Estimated by a model fitted to DFT

[estimated r²SCAN+rVV10] orthorhombic CaTi₂O₄(010)/hexagonal Ba₄Ta₂O₉(0001) junction (remark: this method failed a lab check: work of separation): work of interfacial separation = 0.84 J m-2
[estimated r²SCAN+rVV10] cubic CoSi₂(111)/orthorhombic RbO(011) junction (remark: this method failed a lab check: work of separation): work of interfacial separation = 0.7 J m-2
[estimated r²SCAN+rVV10] orthorhombic Ru₅Si₃(110)/cubic Pd₃Sn(110) junction: work of interfacial separation = 4.19 J m-2
[estimated r²SCAN+rVV10] β-WP₂(010)/cubic ScAl₃(100) junction: work of interfacial separation = 2.17 J m-2
[estimated r²SCAN+rVV10] orthorhombic BaNb₂O₆(010)/orthorhombic Sr₂PdO₃(001) junction: work of interfacial separation = 0.63 J m-2
[estimated r²SCAN+rVV10] α-Ti₃AlC₂(0001)/fluorite-type PtIn₂(111) junction: work of interfacial separation = 2.87 J m-2
[estimated r²SCAN+rVV10] tetragonal Mo₂B(101)/monoclinic TaSb₂(10-1) junction: work of interfacial separation = 2.7 J m-2
[estimated r²SCAN+rVV10] hexagonal NdGa₂(0001)/rhombohedral BaSnF₆(10-10) junction (remark: this method failed a lab check: work of separation): work of interfacial separation = 2.1 J m-2
[estimated r²SCAN+rVV10] tetragonal TiAl(001)/tetragonal Cu₂ZnSnSe₄(001) junction (remark: this method failed a lab check: work of separation): work of interfacial separation = 3.74 J m-2
[estimated r²SCAN+rVV10] hexagonal TaB₂(0001)/tetragonal Co₂B(110) junction: work of interfacial separation = 5.45 J m-2
[estimated r²SCAN+rVV10] cubic MgAg(110)/orthorhombic TiSi(001) junction: work of interfacial separation = 1.9 J m-2
[estimated r²SCAN+rVV10] cuprite Cu₂O(110)/rocksaline MgMoN₂(10-12) junction: work of interfacial separation = 1.64 J m-2
[estimated r²SCAN+rVV10] Cmcm Fe3Al2Si4(001) on Pmn21 WTe2(001): work of interfacial separation = 1.43 J m-2
[estimated r²SCAN+rVV10] P63/mmc Ru(0001) on P4/mcc NbTe4(100): work of interfacial separation = 1.71 J m-2
[estimated r²SCAN+rVV10] tetragonal V₈N(100)/cubic CuCl(110) junction (remark: this method failed a lab check: work of separation): work of interfacial separation = 2.55 J m-2
[estimated r²SCAN+rVV10] P42/mnm IrO2(110) on Pm-3m TmIn3(100): work of interfacial separation = 3.77 J m-2